Neural-network predictions for real and hypothetical materials (not first-principles results)

With ML-r2SCAN and r2SCAN+rVV10, we obtain for BaSnTeSe in P-3 a static relative permittivity of 17.3.

Calculations on Ba2AcMg4P9 in I4/mmm with ML-r²SCAN yield a static relative permittivity of 17.4.